Learned estimates of DFT results for materials that may not exist (not calculations):

With ML-r²SCAN+D3, we obtain for glassy Se-Ge-Si-Ga (11 at.% Ge, 8 at.% Si and 6 at.% Ga, balance Se) (remark: a learned potential made the glass) a formation energy of -0.21 eV/atom.

With ML-r²SCAN+rVV10, we obtain for GdCd2SbI4 (No. 160) a shear modulus of 9.0 GPa.

Calculations on CoTiRh6 (P4/mmm) with ML-DFT-r2SCAN yield a bulk modulus of 251 GPa.

With ML-DFT-r2SCAN, we obtain for the (100) face of AlInN2 (No. 51) an ionization potential of 5.20 eV.

Calculations on a dilute solid solution of sulfur in iridium (No. 223) with ML-DFT-r2SCAN yield a heat of solution from its element of 2.70 eV.

Calculations on a copper substitutional on gallium in GaAlSb2 (No. 160) with an ML model of the study of a defect (r²SCAN, against HSE06's band edges) (remark: further charges may be stable) yield a defect's formation energy in mid-gap, under the growth that favours it of 0.95 eV.

With ML-DFT-r2SCAN, we obtain for Dy3InSe6 (No. 58) a hole mass of 0.84 m_e.

With ML-DFT-r2SCAN, we obtain for Ca2Mg12Pt7 (No. 174) an energy of formation of -0.75 eV per atom.

With ML-DFT-PBEsol, we obtain for the (110) face of Ti8S2Te5 (No. 71) a surface energy of 0.52 J/m².

Calculations on WAl6 (No. 63) with ML-r²SCAN+rVV10 yield a shear modulus of 68 GPa.

Calculations on LiSr2Mg2AlN4 (No. 12) with ML-DFT-r2SCAN yield an electronic permittivity by r2SCAN of 5.11.

Calculations on ScNbO4 (I41/amd) with ML-DFT-HSE06 yield a static permittivity of 25.9.

Calculations on a germanium substitutional on silicon in TiFeRuSi (No. 216) with ML-DFT-HSE06 (remark: further charges may be stable) yield a transition level above valence band (0/-1) of 1.20 eV.

With ML-r²SCAN+rVV10, we obtain for CsInSi2As2 (C2/m) a mean electron mass of 0.35 electron masses.

Calculations on the amorphous SiO2–crystalline Ti3ZrN4 interface with ML-DFT-r2SCAN (remark: a learned potential made the glass) yield a unrelaxed work of separation of 0.94 J/m².

With ML-DFT-r2SCAN, we obtain for Na4MgOF4 (P42/m) a predicted band gap of 3.38 eV.

Calculations on Sc2InP (No. 63) with ML-r²SCAN+rVV10 yield a shear modulus of 46.5 GPa.

Calculations on Dy2ScAlO6 (No. 14) with ML-DFT-r2SCAN yield a bulk modulus of 200 GPa.

With ML-HSE06 on a learned potential's paths, we obtain for migration of the actinium interstitial in Ac5Nb2As12 (No. 12) (ion charge: 3, path: the easiest) a migration barrier of 1.24 eV.

With ML-DFT-r2SCAN, we obtain for the (001) surface of SrS2O3 (Pnma) an ionization potential of 6.12 eV.

Calculations on Rb2Te2PdCl8 (No. 12) with ML-r²SCAN+rVV10 yield a predicted band gap of 1.76 eV.

Calculations on YCu2ScO4 (No. 166) (temperature: 300 K) with ML-DFT-r2SCAN yield an isotopically pure lattice thermal conductivity of 14.1 W/(m K).

Calculations on Sc2TeCuSn2 (No. 156) with ML-DFT-r2SCAN yield a plasma frequency of 3.04 eV.

With ML-r²SCAN+rVV10, we obtain for amorphous Te56Ti44 oxide (remark: a learned potential made the glass) a Young's modulus of 62 GPa.

With ML-r²SCAN+rVV10 with HSE06 band edges, we obtain for Pt(111) on YOF(0001) an electron barrier of 4.34 eV.

With ML-r²SCAN+D4, we obtain for YBi7Ge8S20 (P3m1) an energy of formation of -0.46 eV per atom.

Calculations on the (011) face of UWC2 (No. 62) with ML-DFT-r2SCAN yield an adsorption energy of O by r2SCAN of -2.20 eV.

Calculations on the (120) face of N7S12 (No. 2) with ML-r²SCAN+rVV10 yield a surface energy of 0.17 J/m².

Calculations on BN(110) (F-43m) with a Si3N4(10-10) (P31c) overlayer, coincidence cell 2 with ML-r²SCAN+rVV10 (remark: this method failed a lab check) yield a work of separation of 1.68 J/m².

With ML-BEEF-vdW, on RPBE's structures, we obtain for the (001) surface of CaIn4Ga2 (P4/nbm) an adsorption energy of S by BEEF-vdW of -1.35 eV.

Calculations on the interface between VRh and 6H-SiC(0001) with ML-r²SCAN with HSE06 band edges (remark: this method failed a lab check) yield an electron barrier of 1.10 eV.

With ML-r²SCAN+rVV10, we obtain for W(100) (Im-3m) with an YPd3(110) (Pm-3m) overlayer (remark: this method failed a lab check) a work of separation of 4.45 J/m².